Surrogate-model predictions for known or invented materials

[ML-r²SCAN] Li15Sb2As3O20 (space group R3), at 300 K: lattice thermal diffusivity = 1.2 mm²/s
[ML-r²SCAN] Br6Cs2O18Ti (space group R-3), 300 K: lattice thermal diffusivity = 0.5 mm²/s
[ML-r2SCAN+rVV10] CuMg2Se9Zn6 (space group Cc), 300 K: lattice thermal diffusivity = 3.8 mm²/s
[ML-r²SCAN] Y2AlSbO7 (space group Imma), at 300 K: lattice thermal diffusivity = 1.5 mm²/s
[ML-r2SCAN+rVV10] In2O6U (space group C2/m), 300 K: lattice thermal diffusivity = 2.8 mm²/s
[ML-r²SCAN] Ba4Sb6Sr2Zn3 (space group P3), 300 K: lattice thermal diffusivity = 0.9 mm²/s
[ML-r2SCAN+U] CrO8P2Sn (space group P21/m), 300 K: lattice thermal diffusivity = 2.2 mm²/s
[ML-r2SCAN+U] AsBaIn3O12Sb2Sr2 (space group P21/c), 300 K: lattice thermal diffusivity = 0.7 mm²/s